Approximate values from a learned model for possibly hypothetical materials (not first-principles results)

## orthorhombic Cs2MnSnS4 in Fddd, #70
ML-r2SCAN+rVV10 results
cohesive energy: 3.7 eV/atom

## monoclinic AlSCl in C2/m, #12
ML-r2SCAN+rVV10 results
electron mass (along c): 0.7 m_e

## Pd8Au2Sn in C2/m
ML-r2SCAN meta-GGA results
resistivity times mean free path: 14 ×10⁻¹⁶ Ω m²

## anticotunnite Li2O, O-site C, defect formation energy minimized over growth conditions
ML-r2SCAN with HSE06 band edges results
remark: further charges may be stable
formation energy with Fermi level at valence band top (charge -1): 7.6 eV

## orthorhombic Sr2SnBiSb in Pmmn, #59
ML-r2SCAN+rVV10 results
daylight through a 10 nm film: 33 %

## trigonal KNaPtF6 in P312, #149
ML-r2SCAN shifted to the HSE06 gap + SOC results
onset of direct absorption at 10 per μm: 7.0 eV

## orthorhombic ZrSnSeS3 in Pmn2_1, #31, temp. 300 K
ML-r2SCAN+rVV10 results
frequency below which heat is carried (90%): 112 cm-1

## tetragonal Sr2MgPt3Co4 in P-4m2, #115
ML-r2SCAN meta-GGA results
Debye temperature: 252 K